# Approximate values from a learned model for possibly hypothetical materials (not first-principles results)

Pt(111) bonded to tugarinovite-type MoO2(100)
functional: ML-r²SCAN+rVV10
remark: this method failed a lab check
interfacial cleavage energy: 1.7 J m⁻²

Pt(001) on Na2O(110) (antifluorite structure)
functional: ML-r²SCAN+rVV10
remark: this method failed a lab check
interfacial cleavage energy: 1.7 J m⁻²

CuPd(110) bonded to Al2O3(100) (β-gallia type)
functional: ML-r²SCAN+rVV10
remark: this method failed a lab check
interfacial cleavage energy: 0.8 J m⁻²

Ag(111) on WB(110) (α-MoB structure)
functional: ML-r²SCAN+rVV10
remark: this method failed a lab check
interfacial cleavage energy: 2.3 J m⁻²